All results below come from a machine-learned surrogate that estimates what the named method would give; none is a calculation or measurement. Some random noise has been added.

With exchange and correlation described by ML-r²SCAN, the interface segregation energy (referenced to the dopant inside the semiconductor, negative if the best interface site attracts it) for a substitutional antimony atom at the interface that SiGe(100) forms with Ti2Pd (relaxed from COD 1522585) (remark: an idealized interface) is -0.98 eV.
For a system consisting of a defect pair of cobalt at an interstitial site and copper at an interstitial site (Co<sub>i</sub>–Cu<sub>i</sub>) in zinc-blende SiGe (an ordered alloy), the ML-HSE06 pairing energy (neutral pair from neutral constituents, > 0 is attractive) is about 0.6 eV.
We consider gold at an interstitial site bound to a vacancy with three As on neighbouring lattice sites in diamond-cubic Ge (Fd-3m) (remark: all defects neutral), for which the ML-HSE06 binding energy of the added interstitial is 3.62 eV.
Question: For vanadium at an interstitial site paired with a Mn dopant on a Zr site in monoclinic zirconia, what is the binding energy (positive if they attract) (between neutral defects) in ML-HSE06? Answer: about 6.24 eV.
Within ML-r²SCAN, the relaxed interfacial work of separation for an overlayer of Cr(110) on TiSi-terminated Ti5Si3(10-11) with nitrogen at a dose of 8.2e14 cm^-2 at the buried interface (remark: not checked against measurements) comes to 3.5 J/m^2.
The ML-HSE06 prediction for the trapping energy (energy released when the neutral cluster binds one more neutral interstitial) of an extra ruthenium atom between lattice sites attached to a cluster of one B substituted next to a vacancy in α-Ge is about 4.7 eV.
For the Sc2Pt/Si(111) heterointerface hosting zinc occupying one Si site (remark: an idealized interface), we find the ML-r²SCAN interfacial segregation energy to be about -0.6 eV.
When an interstitial aluminum atom at the interface of SiGe(100) with an overlayer of Hf0.7Al0.3O1.59N0.18 (remark: an idealized interface; a learned potential made the glass) is treated with ML-r²SCAN, the best-site segregation energy is about -3.6 eV.
For Cu(111) on HfSiO4(101) with chromium at 1/3 monolayer coverage between them (remark: this method failed a lab check: a work of adhesion's change between two substrates), ML-r2SCAN+rVV10 gives the relaxed interfacial work of separation as 1.7 J/m^2.
The ML-HSE06 functional places the binding energy of the complex for neutral defects (energy released on pairing) for O on P's site next to interstitial vanadium in zinc-blende GaP (F-43m) at 1.1 eV.
The binding energy Eb (neutral defects, energy cost of separating the pair) that ML-HSE06 assigns to a nearest-neighbor Sb_Si–Be_Si pair in silicon is 1.8 eV.
For Si on the Zn site adjacent to Cu on the Zn site in zinc-blende ZnS (F-43m, cubic), we find the ML-HSE06 binding energy (positive if they attract) (between neutral defects) to be 3.88 eV.
The ML-r²SCAN result for the segregation energy (best interface site versus semiconductor bulk, negative values favour pile-up) of the Fe_i defect at the plane of contact between TaSi2 and Ge(111) (remark: an idealized interface) is -3.5 eV.
ML-r²SCAN separation energy per unit area (after relaxation, impurity kept on the side that minimizes the energy) for the Pt3Sn(111)/O-terminated PdCoO2(0001) interface after the addition of manganese at an areal density of 5.6 nm^-2 (remark: not checked against measurements): about 1.6 J/m^2.
As for the magnesium-on-Si substitution located at the SiGe(100)/Ir2Si boundary (remark: an idealized interface), the bulk-to-interface transfer energy (dopant energy at the best interface site minus that in the semiconductor) with ML-r²SCAN comes out at about -2.9 eV.
If you need the relaxed separation energy per unit area for Ca(111) deposited over hydrogen at an areal density of 12.2 nm^-2 on B-terminated W2B(001) (remark: this method has passed no lab check, and failed one on pairs that react), ML-r2SCAN+rVV10 gives 1.3 J/m^2.
